Estimated by a model fitted to DFT

estimated r2SCAN run on Al2O3 (C2/m), vacancy-assisted Se on O sites (with V_O) in the 0 charge state, θ-phase finished: migration energy = 4.32 eV
ML-HSE06 run on α-quartz SiO2 (P3221), nearest-neighbor pair of zirconium substituting for silicon and a barium atom occupying a silicon site (remark: shallow levels aren't counted) finished: ε(+1/0) referenced to the valence band edge = 1.07 eV
surrogate HSE06 run on polar orthorhombic HfO2, Fe on the Hf site next to Ta at a Hf site (remark: shallow levels aren't counted) finished: transition level above valence band (+3/+2) = 0.2 eV
ML-predicted HSE06 run on m-ZrO2, Be on Zr's site next to interstitial H finished: neutral complex dissociation energy = 4.63 eV
ML-estimated HSE06 run on β-Si3N4, Fe_i interstitial beside an O_N substitution (remark: shallow levels aren't counted) finished: transition level for +2/+1 relative to the VBM = 1.89 eV
ML-predicted HSE06 run on CuAu-I ordered InGaAs2, nearest-neighbor pair of Nb replacing an In atom and Mo replacing a Ga atom, an ordered alloy finished: binding energy evaluated at the valence band's top = -0.45 eV
ML-predicted HSE06 run on ZB GaAs, B on Ga's site next to Na on Ga's site (remark: shallow levels aren't counted) finished: -1/-2 level below the conduction band minimum = 0.93 eV
ML-estimated HSE06 run on 2H-WSe2 (P63/mmc), As_Se-F_i pair finished: binding energy (positive if they attract) (As_Se(0) + F_i(-1) + h⁺ → As_Se–F_i(0)) = 0.21 eV